Estimates from a network trained on simulations for materials that may not exist:

We ran ML-DFT (r2SCAN) on ScRu3Ge [Pm-3m] and found that its room-temperature resistivity is 19.4 micro-ohm cm.